ML-r²SCAN predicts that monoclinic SrZrAs2O8 [C2/m, monoclinic] has an average phonon wavenumber of 385 cm^-1.
ML-r²SCAN gives hexagonal Al9Co2Y [P6/mmm, hexagonal] a volume-specific absorption cross-section σ_abs/V of a small sphere in H₂O (400–700 nm) of 10.5 μm²/μm³.